{"compound": "CaO6SnTe", "space_group": "P312, No. 149", "system": "T = 300 K", "method": "ML-r²SCAN", "lattice thermal conductivity [W/(m K)]": 10.1}
{"compound": "ZnBeSe2", "space_group": "Imm2", "system": "at 300 K", "method": "ML-r²SCAN", "lattice thermal conductivity [W/(m K)]": 19.9}
{"compound": "alpha-cadmium chromate", "system": "T = 300 K", "method": "ML-r²SCAN", "lattice thermal conductivity [W/(m K)]": 3.6}
{"compound": "CeTi2Sn3O12", "space_group": "C2221", "system": "at 300 K", "method": "ML-r²SCAN", "lattice thermal conductivity [W/(m K)]": 5.0}
{"compound": "BeMgS2", "space_group": "I-42d, No. 122", "system": "T = 300 K", "method": "ML-r²SCAN", "lattice thermal conductivity [W/(m K)]": 23.3}
{"compound": "AlNi2O6Sb", "space_group": "R3, No. 146", "system": "T = 300 K", "method": "ML-r2SCAN+U", "lattice thermal conductivity [W/(m K)]": 16.4}
{"compound": "NaLiNb2TeS3", "space_group": "P-3m1", "system": "at 300 K", "method": "ML-r²SCAN", "lattice thermal conductivity [W/(m K)]": 7.2}
{"compound": "SbCrSe3", "space_group": "P21/m", "system": "at 300 K", "method": "ML-r2SCAN+rVV10", "lattice thermal conductivity [W/(m K)]": 4.7}
{"compound": "BaTe7Y4", "space_group": "Cm, No. 8", "system": "T = 300 K", "method": "ML-r²SCAN", "lattice thermal conductivity [W/(m K)]": 0.71}
{"compound": "lithium metaarsenate", "space_group": "Pnma, No. 62", "system": "T = 300 K", "method": "ML-r²SCAN", "lattice thermal conductivity [W/(m K)]": 7.9}
{"compound": "F6MgPt", "space_group": "R-3, No. 148", "system": "T = 300 K", "method": "ML-r²SCAN", "lattice thermal conductivity [W/(m K)]": 9.9}
{"compound": "OSeSn2", "space_group": "P2_1/m, No. 11", "system": "T = 300 K", "method": "ML-r2SCAN+rVV10", "lattice thermal conductivity [W/(m K)]": 2.19}
{"compound": "Ag2Bi3Na3Se5Te8", "space_group": "P-6c2, No. 188", "system": "T = 300 K", "method": "ML-r2SCAN+rVV10", "lattice thermal conductivity [W/(m K)]": 0.50}
{"compound": "Ba2Bi2O5", "space_group": "P21/c", "system": "at 300 K", "method": "ML-r²SCAN", "lattice thermal conductivity [W/(m K)]": 1.23}
{"compound": "O8Ti3Zr", "space_group": "Cmmm, No. 65", "system": "T = 300 K", "method": "ML-r2SCAN+U", "lattice thermal conductivity [W/(m K)]": 4.4}
{"compound": "SrSnTeO6", "space_group": "P-31c", "system": "at 300 K", "method": "ML-r²SCAN", "lattice thermal conductivity [W/(m K)]": 7.7}
{"compound": "GaNi2O6Sb", "space_group": "R3, No. 146", "system": "T = 300 K", "method": "ML-r2SCAN+U", "lattice thermal conductivity [W/(m K)]": 13.6}
{"compound": "Be2GeP4", "space_group": "Pnma, No. 62", "system": "T = 300 K", "method": "ML-r²SCAN", "lattice thermal conductivity [W/(m K)]": 39}
{"compound": "CaF6SnZn", "space_group": "P312, No. 149", "system": "T = 300 K", "method": "ML-r²SCAN", "lattice thermal conductivity [W/(m K)]": 1.00}
{"compound": "Ca4O6Pd", "space_group": "R-3c, No. 167", "system": "T = 300 K", "method": "ML-r²SCAN", "lattice thermal conductivity [W/(m K)]": 4.2}
{"compound": "O6SeSnSr", "space_group": "P312, No. 149", "system": "T = 300 K", "method": "ML-r²SCAN", "lattice thermal conductivity [W/(m K)]": 8.0}
{"compound": "FeHfP3Se12Zn", "space_group": "R3c, No. 161", "system": "T = 300 K", "method": "ML-r2SCAN+U", "lattice thermal conductivity [W/(m K)]": 0.56}
{"compound": "Cl6GeRb2", "space_group": "I4/mmm, No. 139", "system": "T = 300 K", "method": "ML-r2SCAN+rVV10", "lattice thermal conductivity [W/(m K)]": 0.78}
{"compound": "PrInS3", "space_group": "Pna21", "system": "at 300 K", "method": "ML-r²SCAN", "lattice thermal conductivity [W/(m K)]": 1.45}